Neural-network predictions

| Compound | Space group | Theory | Remark | Result |
|---|---|---|---|---|
| non-crystalline Si0.95P0.05O1.549N0.317 | - | ML-r2SCAN+rVV10 | a learned potential made the glass | modulus of elasticity 92 GPa |
| Mn(AsF6)2 | P-1 | ML-r2SCAN+U+rVV10 | without LO-TO splitting | highest phonon wavenumber at q = 0 (without LO–TO splitting) 757 cm-1 |
| La2CoMnO6 (111) surface | P21/c | ML-RPBE | - | RPBE-calculated nitrogen adsorption energy ΔE_N* 1.47 eV |
| Na(110) on an YTaO4(010) (M′-fergusonite structure) substrate | - | ML-r2SCAN+rVV10 with HSE06 band edges | - | n-SBH 0.49 eV |